Surrogate-model predictions

According to ML-r2SCAN, Mg_int with charge +2 in 3C-SiC has an activation energy for migration of 2.53 eV.
According to surrogate r2SCAN, Br migration by the interstitial mechanism in Cu2O [Pn-3m] (cuprite, charge +3) has a migration barrier of 0.85 eV.
At the ML-estimated HSE06 level, P atom at an interstitial site in the +1 charge state in Al2O3 (corundum) shows a migration barrier of 1.88 eV.
At the estimated r2SCAN level, interstitially diffusing Sn, q = +1 in zinc-blende GaP shows a migration barrier of 1.18 eV.
At the ML-predicted r2SCAN level, the Zr_Si–V_Si complex in TiSi2 (C54) shows a migration energy of 1.51 eV.
At the estimated r2SCAN level, the +5 state of the Ta interstitial in TiO2 (anatase) shows a migration barrier of 2.36 eV.
At the surrogate r2SCAN level, interstitial Al diffusion in Si [Fd-3m] (diamond-cubic, charge -1) shows a migration barrier of 1.03 eV.
According to ML-r2SCAN, In migration by the interstitial mechanism in LiTaO3 [R3c] (rhombohedral, charge +3) has a rate-limiting migration barrier of 2.37 eV.
At the ML-estimated HSE06 level, the +2 state of Te(O) diffusing via V(O) in garnet Y3Al5O12 shows an activation energy for migration of 2.53 eV.
According to surrogate r2SCAN, diffusion of interstitial vanadium in tetragonal SnO [P4/nmm] (4+ charge state) has a migration barrier of 1.09 eV.
According to ML-predicted r2SCAN, Ni migration by the vacancy mechanism in ZrO2 [P21/c] (monoclinic, on Zr's site, paired with a vacancy of Zr, charge +2) has an activation energy for migration of 3.13 eV.
At the ML-predicted HSE06 level, the Hf interstitial, q = +4 in LaAlO3 (rhombohedral) shows a long-range migration barrier of 2.69 eV.
At the ML-r2SCAN level, W(i)(+2) in YOF (rhombohedral) shows a migration barrier of 1.95 eV.
According to ML-estimated r2SCAN, vacancy-assisted Na on La sites (with V_La) in the -5 charge state in La2O3 [P-3m1] (hexagonal) has a kinetic barrier to long-range diffusion of 1.77 eV.
At the ML-predicted HSE06 level, interstitial Ru atoms carrying total charge +2 in zinc-blende BAs shows a migration barrier of 2.58 eV.
According to estimated r2SCAN, the interstitial S atom [0] in BeO [P63mc] (wurtzite) has a kinetic barrier to long-range diffusion of 1.47 eV.